Predictions of a model fitted to DFT for possibly hypothetical materials (not calculations)

crystal & space group & theory & result \\
\hline
CaSb2O4 & P42/mbc & ML-r2SCAN & average linear thermal expansion coefficient at room temperature 10.5 ppm/K \\
RuCu9Sn2 & R32 & ML-r²SCAN, quasi-harmonic to first order & r²SCAN orientation-averaged coefficient of linear thermal expansion at room temperature 16.0 ppm/K \\
Ni2P & #62 & ML-r2SCAN & average linear thermal expansion coefficient at room temperature 13.3 ppm/K \\
Sc8O & #164 & ML-r²SCAN, quasi-harmonic to first order & r²SCAN orientation-averaged coefficient of linear thermal expansion at room temperature 10.5 ppm/K \\
HfIr2Rh & #6 & ML-r2SCAN & average linear thermal expansion coefficient at room temperature 7.2 ppm/K \\
Si3B4S3O9 & #2 & ML-r2SCAN & average linear thermal expansion coefficient at room temperature 9.3 ppm/K \\
Hf9Sn2Sb & #86 & ML-r²SCAN, quasi-harmonic to first order & r²SCAN orientation-averaged coefficient of linear thermal expansion at room temperature 8.4 ppm/K \\
Cs2Se & #225 & ML-r²SCAN+rVV10, quasi-harmonic to first order & r²SCAN orientation-averaged coefficient of linear thermal expansion at room temperature 24.0 ppm/K \\
MgHfZn4 & P6/mmm & ML-r²SCAN, quasi-harmonic to first order & r²SCAN orientation-averaged coefficient of linear thermal expansion at room temperature 15.8 ppm/K \\
CaHf10FeSb9 & #6 & ML-r2SCAN & average linear thermal expansion coefficient at room temperature 9.7 ppm/K \\
CaSiAs2 & I-42d & ML-r²SCAN, quasi-harmonic to first order & r²SCAN orientation-averaged coefficient of linear thermal expansion at room temperature 11.0 ppm/K \\
ZnGeTeO6 & #150 & ML-r²SCAN, quasi-harmonic to first order & r²SCAN orientation-averaged coefficient of linear thermal expansion at room temperature 7.2 ppm/K \\
La6RhZn & Pmm2 & ML-r2SCAN & average linear thermal expansion coefficient at room temperature 11.1 ppm/K \\
Sr5In2P6 & #55 & ML-r²SCAN+rVV10 & average linear thermal expansion coefficient at room temperature 12.1 ppm/K \\
MgV2Rh3 & P4/mmm & ML-r²SCAN, quasi-harmonic to first order & r²SCAN orientation-averaged coefficient of linear thermal expansion at room temperature 10.0 ppm/K \\
SrZn & #63 & ML-r2SCAN & average linear thermal expansion coefficient at room temperature 20.6 ppm/K \\
ZnFeS2 & #115 & ML-r²SCAN+rVV10, quasi-harmonic to first order & r²SCAN orientation-averaged coefficient of linear thermal expansion at room temperature 5.7 ppm/K \\
Ti7Al4Co4C5 & #12 & ML-r²SCAN, quasi-harmonic to first order & r²SCAN orientation-averaged coefficient of linear thermal expansion at room temperature 7.5 ppm/K \\
Gd2(CN2)NI & #65 & ML-r²SCAN, quasi-harmonic to first order & r²SCAN orientation-averaged coefficient of linear thermal expansion at room temperature 11.5 ppm/K \\
C4H18Ca2Cl4O8 & #1 & ML-r2SCAN & average linear thermal expansion coefficient at room temperature 21.4 ppm/K \\
Ni2BeGeS4 & #82 & ML-r²SCAN, quasi-harmonic to first order & r²SCAN orientation-averaged coefficient of linear thermal expansion at room temperature 8.3 ppm/K \\
Cu2MgAuSe4 & #31 & ML-r²SCAN, quasi-harmonic to first order & r²SCAN orientation-averaged coefficient of linear thermal expansion at room temperature 8.8 ppm/K \\
RbLi(NO3)2 & P-4m2 & ML-r2SCAN & average linear thermal expansion coefficient at room temperature 32.5 ppm/K \\
MgTi3C4 & Cmmm & ML-r²SCAN, quasi-harmonic to first order & r²SCAN orientation-averaged coefficient of linear thermal expansion at room temperature 7.5 ppm/K \\
Sr2SiO4 & Pnma & ML-r²SCAN, quasi-harmonic to first order & r²SCAN orientation-averaged coefficient of linear thermal expansion at room temperature 7.7 ppm/K \\
Ca8Ta9Ti5N24 & R3 & ML-r2SCAN & average linear thermal expansion coefficient at room temperature 8.0 ppm/K \\
AlSb & #199 & ML-r²SCAN, quasi-harmonic to first order & r²SCAN orientation-averaged coefficient of linear thermal expansion at room temperature 5.3 ppm/K \\
LiSbO3 & #161 & ML-r2SCAN & average linear thermal expansion coefficient at room temperature 9.7 ppm/K \\
La6Mg23Ge & #225 & ML-r2SCAN & average linear thermal expansion coefficient at room temperature 16.0 ppm/K \\
Ga6Mg23 & Fm-3m & ML-r²SCAN, quasi-harmonic to first order & r²SCAN orientation-averaged coefficient of linear thermal expansion at room temperature 21.3 ppm/K \\
Ca4Mg9Cd3O16 & #65 & ML-r2SCAN & average linear thermal expansion coefficient at room temperature 12.2 ppm/K \\
Cr5Cu6Ni9 & #166 & ML-r2SCAN & average linear thermal expansion coefficient at room temperature 12.1 ppm/K \\